Rough figures, taken from calculations and perturbed at random.

If you need the Em in the (0 0 1) plane for migration of the lithium interstitial in MoS2 (P63/mmc, bulk 2H, singly positive), approximate HSE06 hybrid DFT gives about 0.02 eV.
For the migration barrier for 3D diffusion of diffusion of aluminum-site indium via aluminum vacancies in Al2O3 (R-3c, corundum, triply negative), approximate r2SCAN meta-GGA yields about 2.53 eV.
The approximate HSE06 hybrid DFT number for the Em in the (0 0 1) plane of migration of the boron interstitial in Se2W (P63/mmc, bulk 2H, singly positive) is about 1.40 eV.
Entry for H migration by the interstitial mechanism in MoS2 (P63/mmc, bulk 2H, charge +1): approximate HSE06 hybrid DFT Em in the (0 0 1) plane = 0.73 eV.
For migration of the bromine interstitial in FOY (R-3m, rhombohedral, singly positive), the migration barrier for 3D diffusion at the approximate HSE06 hybrid DFT level of theory is 2.31 eV.
The approximate r2SCAN meta-GGA prediction for the migration barrier for 3D diffusion of migration of the boron interstitial in Cu (Fm-3m, fcc) is about 0.5 eV.
In the approximate HSE06 hybrid DFT description of Co migration by the interstitial mechanism in HfO2 (Pca21, polar orthorhombic, charge 0, unpaired electrons: 1), the migration energy along [0 0 1] is about 1.57 eV.
This section concerns diffusion of cobalt-site vanadium via cobalt vacancies in Co (P63/mmc, hcp), whose migration barrier for 3D diffusion in approximate r2SCAN meta-GGA is 0.9 eV.
The approximate HSE06 hybrid DFT functional places the migration barrier for 3D diffusion for diffusion of oxygen-site fluorine via oxygen vacancies in In2O3 (Ia-3, bixbyite, singly positive) (remark: r2SCAN's barrier changed by -0.48 eV from the smaller supercell to the larger, so it may not be converged in the cell's size; The final single points moved r2SCAN's barrier by +0.17 eV, so it depends on the k-points, or on which electronic state a run finds; At the lowest form or the saddle a carrier is only weakly bound, and spreads over much of the supercell) at about 1.52 eV.
The predicted migration barrier for 3D diffusion for migration of the nitrogen interstitial in O3Y2 (Ia-3, bixbyite, triply negative) (remark: In r2SCAN a form with the displaced host atom further from the guest, or the host further rearranged, lies up to 0.3 eV below the lowest compact form), using approximate r2SCAN meta-GGA, is about 1.66 eV.
In the approximate HSE06 hybrid DFT description of migration of the palladium interstitial in FOY (R-3m, rhombohedral, net charge 0), the Em in the (0 0 1) plane is 1.4 eV.
System: H migration by the interstitial mechanism in WS2 (P63/mmc, bulk 2H, charge -1) (remark: r2SCAN's barrier changed by -0.10 eV from the smaller supercell to the larger, so it may not be converged in the cell's size); functional: approximate HSE06 hybrid DFT; Em in the (0 0 1) plane: about 0.49 eV.
With the approximate r2SCAN meta-GGA functional, the Em in the (0 0 1) plane for diffusion of tantalum-site aluminum via tantalum vacancies in NTa (P-6m2, WC-type) (remark: 2 of the search's elastic bands or relaxations gave no result, which could hide a lower path) works out to 3.64 eV.
